Estimates, from a fitted model

For each compound: ML-estimated energy gap [eV]; ML-estimated ε_0; ML-estimated average volume per atom [Å³]; ML-estimated compression modulus [GPa]; ML-estimated high-frequency dielectric constant
Zn7GeS5I, 2.48, 10, 22, 53, 5.8
K3Nd3SnAs2S13, 2.31, 13, 26, 29, 5.0
Ca2MgTeO6, 4.30, 13, 11.6, 140, 3.4
Gd0.05Sm0.95Ga3Te6, 0.73, 17, 31, 36, 10
SnS1.79Se0.21, 1.94, 14, 23, 33, 7.1
CaZn2BN3, 2.63, 13, 12.5, 110, 4.6
Sr5Sb3O12, 3.97, 16, 14.2, 120, 3.5
Sn0.2In0.8Sb2Se4, 1.01, 90, 27, 36, 16